A fitted model's guesses for known or invented materials (not first-principles results):

ML-r2SCAN+rVV10 run on CsTlO [#10], Tl–O antisite pair, charge: 0 finished: total energy change on exchanging the positions of two nearby atoms = 4.13 eV
ML-r2SCAN run on InSn2Te2Se [#44], Se–Te antisite pair, charge: 0 finished: total energy change on exchanging the positions of two nearby atoms = -0.11 eV
ML-r2SCAN run on Nb4SnSiC2 [#187], Si–C antisite pair, charge: 0 finished: total energy change on exchanging the positions of two nearby atoms = 2.48 eV
ML-r2SCAN run on Pr5CuPb3 [#193], Cu–Pb antisite pair, charge: 0 finished: total energy change on exchanging the positions of two nearby atoms = 0.99 eV
ML-r2SCAN run on CrRh [#51], Cr–Rh antisite pair, charge: 0 finished: total energy change on exchanging the positions of two nearby atoms = 0.65 eV
ML-r2SCAN run on Ag2GeS3 [#44], Ag–Ge antisite pair, charge: 0 finished: total energy change on exchanging the positions of two nearby atoms = 1.68 eV
ML-r2SCAN run on NbAu [#123], Au–Nb antisite pair, charge: 0 finished: total energy change on exchanging the positions of two nearby atoms = 1.31 eV
ML-r2SCAN run on Pt3CTe [#2], Pt–Te antisite pair, charge: 0 finished: total energy change on exchanging the positions of two nearby atoms = 2.43 eV